Machine-learning estimates for possibly hypothetical materials (not simulated directly).

1. sodium strontium uranium oxide Na₂SrUO₅ (Cmmm, orthorhombic): ML-r²SCAN (remark: without LO-TO splitting) highest optical phonon frequency at Γ 734 1/cm
2. Na₂VPN₄ (P2, monoclinic): ML-r²SCAN hole effective mass 2.06 mₑ
3. MgZn3F8 (P-3c1), F vacancy: an ML model of the study of a defect (r2SCAN, against HSE06's band edges) (remark: further charges may be stable) defect formation energy for a midgap Fermi level, minimized over the allowed atomic chemical potentials -0.11 eV
4. lithium aluminum oxide LiAlO₂ (Ibam, orthorhombic): ML-r²SCAN rigidity modulus 56 GPa
5. Ca₂Rh₂Al intermetallic (Immm, orthorhombic): ML-r²SCAN rigidity modulus 33.7 GPa
6. monolayer SnSe2 on RuAl(110): ML-r2SCAN+rVV10 energy per unit area to separate the interface into unrelaxed slabs 4.93 J/m2
7. melt-quenched amorphous 69HfO₂–29.4MgO–1.5La₂O₃ (mol%): ML-r2SCAN+rVV10 (remark: a learned potential made the glass) E 142 GPa
8. AlNbO3 (R-3): ML-HSE (remark: without LO-TO splitting) highest optical phonon frequency at Γ 766 1/cm
9. Co(0001) on ZnF2(100) (rutile structure): ML-r2SCAN+rVV10 with HSE06 band edges n-SBH 1.90 eV
10. melt-quenched amorphous 67.4MgO–22.1SiO₂–10.5Ta₂O₅ (mol%): ML-r2SCAN+rVV10 (remark: a learned potential made the glass) E 113 GPa
11. Zn2V2O7 (C2/c): ML-G0W0 with spin-orbit coupling predicted bandgap 4.54 eV
12. B₂SF₆ (P3₁, trigonal): ML-r2SCAN+rVV10 ΔH_f -2.60 eV atom⁻¹
13. CdAlAsSe(112̄0) (R3m, rhombohedral): an ML model of the study of adsorption in HSE06 (starting from r2SCAN+rVV10's structures) hybrid-DFT (HSE06) adsorption energy for *O 0.33 eV
14. Cs₃Sr₂Al₂Zn₂F₁₇ (Imm2, orthorhombic): ML-r²SCAN ΔH_f -3.52 eV atom⁻¹
15. Fm-3m Ag(110) on Pnma AlO2H(100): ML-r2SCAN+rVV10 with HSE06 band edges (remark: this method failed a lab check) n-SBH 3.23 eV
16. LiAcRe2O6 (R3): ML-HSE ΔH_f -2.07 eV atom⁻¹
17. LaYO₃(100) [Pnma]/ScPO₄(100) [I4₁/amd] junction: ML-r2SCAN+rVV10 (remark: this method failed a lab check) work of separation (WoS) 1.90 J/m2
18. MgSc₂Se₂S₂ (P6̄2c, hexagonal): ML-HSE06, on the structure from r2SCAN+rVV10 high-frequency dielectric constant (HSE06) 6.64
19. Pd₅ZnAl₄ intermetallic (P4/mmm, tetragonal): ML-r²SCAN ΔH_f -0.83 eV atom⁻¹
20. scandium phosphide ScP₂ (I4/mmm, tetragonal), (102) face: ML-r²SCAN surface energy per unit area 0.74 J/m2
21. Ta₇Co₆As₂P₄ (P4/nmm, tetragonal): ML-r²SCAN rigidity modulus 114 GPa
22. vanadium molybdenum oxide V₂MoO₈ (C2/m, monoclinic): ML-r²SCAN predicted bandgap 1.06 eV
23. zinc indium oxide ZnIn₂O₄ (Fd3̄m, cubic), (110) face, from the bulk band edges: ML-r²SCAN E_vac − E_VBM 6.83 eV
24. Al₀.₅₆₂₅Ga₀.₄₃₇₅As₀.₆₈₇₅P₀.₃₁₂₅/GaAs₀.₄₃₇₅P₀.₅₆₂₅ heterostructure grown on GaAs₀.₈₇₅P₀.₁₂₅(001): ML-HSE06+SOC (remark: this method failed a lab check) valence band offset ΔE_v (positive if lower in the second layer) -0.26 eV